orthorhombic perovskite GdGaO3 (001) surface, from the bulk band edges
functional: ML-HSE06
valence band maximum below the vacuum level: 7.09 eV

Na2HgGeS4 (110) surface (I-42m, tetragonal), from the bulk band edges
functional: ML-HSE06
valence band maximum below the vacuum level: 5.05 eV

LiPrTe2 (10-11) surface (R-3m, rhombohedral), from the bulk band edges
functional: ML-HSE06
remark: 4f levels left out
valence band maximum below the vacuum level: 5.23 eV

InBF4 (011) surface (Pnma, orthorhombic), from the bulk band edges
functional: ML-HSE06
valence band maximum below the vacuum level: 7.47 eV